Estimates, from a fitted model

ML-estimated energy gap [electron volts]:
SnO0.02S1.98, 2.21
Ba2Ga0.95In0.05TaO6 (Fm-3m), 4.35
SnO0.8N0.2, 1.32
CsBa0.6Sr1.4Nb3O10, 3.34
Al0.22Cd0.78Sb0.1Te0.9, 1.57
CdSn0.25Si0.75As2, 1.14
TbCd3P3, 1.00
Ba0.1Sr0.9ZrO3, 5.48
CsPb2Br1.68Cl3.32, 4.10
CsZr1.01W0.99O6, 3.62
SrLiP, 2.10
Ca3Al2Se5F2 (I4/mmm), 3.17
Bi0.96S2Sb0.04, 1.21
Ga0.6Al1.4O3, 7.17
Na3Mo0.8Co0.2O4F (Pnma), 3.31
P2.25Nb0.75N5, 2.80
Gd2CBr2, 0.46
MnSe0.9Te0.1, 2.59
K3Bi2Br9, 2.63
K3InSb2, 0.89
Sn0.15Te0.19Pb0.85Se0.81, 0.12
Pb2W0.75Te0.25O5, 3.40
Co0.05Ca0.95CuF4, 4.69
LaSiRe0.95Mn0.05H6, 2.11